| Compound | Symmetry | Case | Functional | Remark | Result |
|---|---|---|---|---|---|
| AgBTe2 | #72 | - | ML-DFT (r2SCAN) | - | optical dielectric constant calculated with r2SCAN 9.7 |
| Hg2GeTe4 | #121 | - | ML-r2SCAN+rVV10 | - | effective hole mass 0.44 m₀ |
| SrPd2Pt | R-3m | - | ML-DFT (r2SCAN) | - | free-carrier plasma frequency 2.64 eV |
| Cr6SiCl12 | #148 | (10-11) surface | an ML model of the study of adsorption in HSE06+D4 (starting from r2SCAN+rVV10's structures) | - | hydrogen adsorption energy E_ads at the HSE06-D4 level -0.03 eV |
| InSc3CN | #164 | - | ML-DFT (r2SCAN) | - | free-carrier plasma frequency 3.37 eV |
| K2Li2HfS4 | C2/m | S vacancy | ML-r2SCAN+rVV10 with HSE06 band edges | further charges may be stable | (+1/0) CTL above the VBM 2.30 eV |
| bilayer SnSb2Te4 | - | - | ML-r2SCAN+rVV10 | this method failed a lab check | interlayer separation energy 0.326 J m⁻² |
| CdCs3S3 | #12 | neutral S monovacancy (V_S), S-rich | ML-r2SCAN+rVV10 | - | formation energy E_f 1.20 eV |